Estimates from a network trained on simulations for real and hypothetical materials (not calculations).

According to ML-DFT-r2SCAN, NbRu₄(110) surface [I4/mmm] has a surface energy of 2.57 J/m².
At the ML-DFT-r2SCAN level, Sn₂TiO₆(110) surface [P4₂/mnm] shows an ionization energy of 7.71 eV.
According to ML-r2SCAN+rVV10, TbSBr [P2₁/c] (temperature: 300) has a mean lattice thermal conductivity with one isotope of each element at 300 K by the Boltzmann equation in r2SCAN of 2.03 W/(m K).
According to ML-DFT-r2SCAN, Sr₆LaAl₃O₃ [C2] has an estimated band gap of 0.00 eV.
According to ML-rev-vdW-DF2, CrV2Te3Se [P-43m] has a formation energy of -0.20 eV per atom.
According to ML-r2SCAN with HSE06 band edges, an Al-for-Be substitution in Be₂Si₂AsP₃ [C2] (remark: further charges may be stable) has a transition level above valence band (+1/0) of 1.63 eV.
At the ML-r2SCAN with hybrid band edges level, a-Tb₀.₆In₀.₄S₁.₅ deposited on WSe₂ monolayer (remark: a learned potential made the glass; this method failed a lab check; 4f levels left out) shows an electron barrier of 0.86 eV.
According to ML-r2SCAN+U, Tl₂VCrF₆ [I4/mmm] has an electron effective mass of 0.55 electron masses.
At the ML-r2SCAN+U level, MnSnO3 [R3c] shows an electron effective mass of 0.28 electron masses.
According to ML-r2SCAN+rVV10, a bcc Ta(110)/trigonal GeO₂(101̄1) junction (remark: this method failed a lab check) has a work of separation of 3.22 J/m².
According to ML-DFT-r2SCAN, Re on amorphous HfO2 with 2 O/nm² between them (remark: a learned potential made the glass; this method failed a lab check) has an effective work function of 4.32 eV.
According to ML-DFT-r2SCAN, RuAl on c-BN(110) has an interface energy of 3.82 J/m².